Surrogate-model predictions

estimated HSE06 predicts that N on O's site next to interstitial O in α-quartz SiO2 (space group P3221) has a pairing energy (positive = bound) for N_O^{-} + O_i^{2-} -> (N_O–O_i)^{3-} of -1.53 eV.
surrogate HSE06 gives B on Al's site next to Nb on Al's site in wurtzite AlN (space group P63mc) a pairing energy (positive = bound) for neutral defects of 0.41 eV.
surrogate HSE06 gives a defect pair of interstitial vanadium and a native oxygen interstitial in monoclinic ZrO2 a pairing energy (positive = bound) for O_i^{2-} + vanadium_i^{-} -> (O_i–vanadium_i)^{3-} of 0 eV.
surrogate HSE06 predicts that V_Sn-P_O in rutile SnO2 has a pairing energy (positive = bound) for P_O^{0} + V_Sn^{-} -> (P_O–V_Sn)^{-} of 5.58 eV.
ML-estimated HSE06 gives N_i-Ga_i in wurtzite GaN (space group P6_3mc) a pairing energy (positive = bound) for Ga_i^{2+} + N_i^{0} -> (Ga_i–N_i)^{2+} of 2.69 eV.
estimated HSE06 gives Sb_Ge-In_Ge in rutile GeO2 a pairing energy (positive = bound) for In_Ge^{-} + Sb_Ge^{+} -> (In_Ge–Sb_Ge)^{0} of 0.41 eV.
ML-estimated HSE06 gives F_i-Na_Ga in monoclinic InGaZnO4 (space group P2/m) (an ordered alloy) a pairing energy (positive = bound) for Na_Ga^{2-} + F_i^{-} -> (Na_Ga–F_i)^{3-} of -0.13 eV.
surrogate HSE06 gives Cr_i-P_Si in zircon-type ZrSiO4 a pairing energy (positive = bound) for P_Si^{-} + Cr_i^{0} -> (P_Si–Cr_i)^{-} of 1.51 eV.
surrogate HSE06 gives N_i-Cu_i in bromellite (BeO) a pairing energy (positive = bound) for Cu_i^{2+} + N_i^{+} -> (Cu_i–N_i)^{3+} of -1.19 eV.
surrogate HSE06 predicts that Te on O's site next to interstitial H in β-Ga2O3 (space group C2/m) has a pairing energy (positive = bound) for neutral defects of 0.13 eV.
estimated HSE06 gives C_i-Sb_Ge in Ge-I a pairing energy (positive = bound) for EF at the VBM of 0.07 eV.
ML-predicted HSE06 gives I_As-Fe_Al in cubic AlAs a pairing energy (positive = bound) for Fe_Al^{0} + I_As^{2+} -> (Fe_Al–I_As)^{2+} of 0.35 eV.
surrogate HSE06 gives W_Hf-C_Hf in m-HfO2 a pairing energy (positive = bound) for C_Hf^{0} + W_Hf^{2+} -> (C_Hf–W_Hf)^{2+} of 1 eV.
ML-predicted HSE06 gives Sc_Mo-Ba_Mo in 2H-MoS2 a pairing energy (positive = bound) for EF at the VBM of 1.22 eV.
ML-estimated HSE06 predicts that Cd on In's site next to Cu on In's site in zinc-blende InP (space group F-43m) has a pairing energy (positive = bound) for EF at midgap of -0.33 eV.
ML-predicted HSE06 predicts that Ti_Al-Nb_Al in alpha-Al2O3 has a pairing energy (positive = bound) for neutral defects of 0.59 eV.
ML-estimated HSE06 predicts that Be_i-Mg_In in bixbyite In2O3 has a pairing energy (positive = bound) for EF at midgap of 1.3 eV.
ML-estimated HSE06 predicts that Ga on Al's site next to Sr on La's site in rhombohedral LaAlO3 (space group R-3c) has a pairing energy (positive = bound) for Ga_Al^{0} + Sr_La^{-} -> (Ga_Al–Sr_La)^{-} of -0.04 eV.
ML-predicted HSE06 gives Pt on C's site next to interstitial Ni in C (space group Fd-3m) a pairing energy (positive = bound) for EF at the VBM of 0.54 eV.
ML-estimated HSE06 predicts that Y_Zr-Sc_Hf in monoclinic HfZrO4 (space group Pc) (an ordered alloy) has a pairing energy (positive = bound) for Sc_Hf^{+} + Y_Zr^{0} -> (Sc_Hf–Y_Zr)^{+} of 0.93 eV.
ML-predicted HSE06 gives Na_i-Na_i in A-La2O3 a pairing energy (positive = bound) for Na_i^{0} + Na_i^{0} -> (Na_i–Na_i)^{0} of 0.32 eV.
ML-predicted HSE06 gives Zn_W-Cl_S in 2H-WS2 a pairing energy (positive = bound) for Cl_S^{+} + Zn_W^{-} -> (Cl_S–Zn_W)^{0} of 1.34 eV.
surrogate HSE06 gives Na_Si-Ge_Si in beta-Si3N4 a pairing energy (positive = bound) for Ge_Si^{2-} + Na_Si^{3-} -> (Ge_Si–Na_Si)^{5-} of -1.92 eV.
surrogate HSE06 gives S_C-F_C in 4H-SiC a pairing energy (positive = bound) for EF at midgap of 0.16 eV.
ML-predicted HSE06 predicts that a defect pair of interstitial vanadium and a substitutional aluminum impurity in diamond cubic Si has a pairing energy (positive = bound) for Al_Si^{-} + vanadium_i^{2+} -> (Al_Si–vanadium_i)^{+} of 1.17 eV.
ML-HSE06 gives O_i-In_Ga in zinc-blende GaP a pairing energy (positive = bound) for In_Ga^{0} + O_i^{0} -> (In_Ga–O_i)^{0} of -0.04 eV.
ML-estimated HSE06 gives Nb_Sc-La_Sc in cubic Sc2O3 (space group Ia-3) a pairing energy (positive = bound) for neutral defects of 0.23 eV.
ML-HSE06 gives Sr_W-Mo_W in 2H-WSe2 (space group P6_3/mmc) a pairing energy (positive = bound) for Mo_W^{0} + Sr_W^{+} -> (Mo_W–Sr_W)^{+} of 0.08 eV.
ML-HSE06 gives V_F-Ag_Ca in cubic CaF2 a pairing energy (positive = bound) for Ag_Ca^{-} + V_F^{+} -> (Ag_Ca–V_F)^{0} of 1 eV.
ML-estimated HSE06 gives Zn_Y-N_O in bixbyite Y2O3 a pairing energy (positive = bound) for N_O^{4+} + Zn_Y^{+} -> (N_O–Zn_Y)^{5+} of 1.51 eV.
ML-estimated HSE06 gives N on O's site next to a vacancy of Cu in Cu2O (space group Pn-3m) a pairing energy (positive = bound) for N_O^{0} + V_Cu^{-} -> (N_O–V_Cu)^{-} of 0.35 eV.
ML-predicted HSE06 predicts that V_O-Na_Si in tetragonal HfSiO4 (space group I4_1/amd) has a pairing energy (positive = bound) for Na_Si^{-} + V_O^{2+} -> (Na_Si–V_O)^{+} of 3.65 eV.